# Predictions of a model fitted to DFT for possibly hypothetical materials

According to ML-RPBE, the (201) surface of Nb2VMn5B2 in P4/mbm has an E$_{ad}$ of C using RPBE of 1.02 eV.
According to an ML model of the study of adsorption in HSE06 (starting from r2SCAN's structures), AgFeMn(101) in Imma, #74 has a hydrogen adsorption energy calculated with the HSE06 hybrid functional of -0.55 eV.
At the ML-r2SCAN level, the (001) surface of Cu3AsSe3S in Cm shows an E$_{ads}$(H) from r2SCAN of -0.08 eV.
At the ML model of the study of adsorption in HSE06+D4 (starting from r2SCAN's structures) level, PtSi(010) in Pnma, #62 shows an energy change on sulfur adsorption using the HSE06 hybrid functional with Grimme's D4 dispersion of -1.17 eV.
At the ML-RPBE level, ScGe$_{2}$(001) in Fddd, #70 shows an E$_{ad}$ of O using RPBE of -0.64 eV.
At the ML model of the study of adsorption in HSE06 (starting from r2SCAN+rVV10's structures) level, the (001) surface of Nb3Ru3C2Se6 in P21/m shows an adsorption energy E$_{ads}$ of CO calculated with the HSE06 hybrid functional of -0.54 eV.
At the ML model of the study of adsorption in HSE06 (starting from r2SCAN's structures) level, ordered SrTe$_{0.25}$Se$_{0.75}$(010) in Pmm2, #25 shows a chlorine adsorption energy calculated with the HSE06 hybrid functional of -0.49 eV.
At the ML-RPBE level, Ge$_{2}$SiS$_{6}$(211) in Ibam, #72 shows an E$_{ad}$ of N using RPBE of 1.48 eV.
According to ML-r2SCAN, Ag$_{2}$VGe(100) in P4$_{2}$/mmc, #131 has an E$_{ads}$(F) from r2SCAN of -1.47 eV.
At the ML-r2SCAN level, K$_{2}$RbNbAuO$_{4}$(101) in Pnnm, #58 shows an E$_{ads}$(H) from r2SCAN of -0.29 eV.
At the ML model of the study of adsorption in HSE06 (starting from r2SCAN's structures) level, Cu$_{4}$Ta$_{6}$Ti$_{6}$InGeC$_{9}$(001) in P1, #1 shows an adsorption energy E$_{ads}$ of COOH calculated with the HSE06 hybrid functional of -0.93 eV.
According to ML-RPBE, the (10-10) surface of BaCu2 in P6/mmm has an E$_{ad}$ of N using RPBE of 0.40 eV.
According to ML-RPBE, the (100) surface of CoIn5O8 in F-43m has an E$_{ad}$ of O using RPBE of 2.32 eV.
At the ML model of the study of adsorption in HSE06+D4 (starting from r2SCAN's structures) level, the (11-22) surface of YMnCo3V in P6/mmm shows an adsorption energy E$_{ads}$ of NH$_{3}$ calculated using HSE06 with the D4 dispersion correction of -1.27 eV.
According to ML-RPBE, Sc$_{8}$CP$_{3}$S$_{3}$(01-18) in R-3m, #166 has an E$_{ad}$ of C using RPBE of 1.72 eV.
According to ML-RPBE, ordered Zr$_{0.75}$Ti$_{0.25}$Nb(01-18) in R-3m, #166 has an OH adsorption energy (RPBE) of -2.00 eV.
At the ML-r2SCAN level, Ni$_{12}$ScZrTi$_{4}$O$_{7}$N$_{11}$(010) in Pc, #7 shows an E$_{ads}$(H) from r2SCAN of -0.79 eV.
At the ML-RPBE level, Nb$_{7}$Ge$_{3}$(100) in I4/mcm, #140 shows an E$_{ad}$ of S using RPBE of -3.20 eV.
According to ML-r2SCAN, the (010) surface of Ca2Ni7P4 in Pmn21 has an adsorption energy of H$_{2}$O calculated with the r²SCAN functional of -0.99 eV.
According to ML-RPBE, V$_{2}$Be$_{3}$Si(10-13) in P6$_{3}$/mmc, #194 has a CO adsorption energy (RPBE) of -2.02 eV.
According to ML-RPBE, NiSc$_{6}$S$_{5}$(20-1) in C2/m, #12 has an E$_{ad}$ of O using RPBE of -1.48 eV.
At the ML model of the study of adsorption in HSE06 (starting from r2SCAN+rVV10's structures) level, Hf$_{2}$Ni$_{2}$Cd(100) in Cmmm, #65 shows an oxygen adsorption energy calculated with the HSE06 hybrid functional of -2.55 eV.
At the ML model of the study of adsorption in HSE06+D4 (starting from r2SCAN's structures) level, the (0001) surface of V3Cd4N2 in R-3m shows an energy change on oxygen adsorption using the HSE06 hybrid functional with Grimme's D4 dispersion of 1.65 eV.
According to an ML model of the study of adsorption in HSE06+D4 (starting from r2SCAN's structures), the (10-10) surface of KZr3N4 in P63/mmc has an energy change on sulfur adsorption using the HSE06 hybrid functional with Grimme's D4 dispersion of -2.34 eV.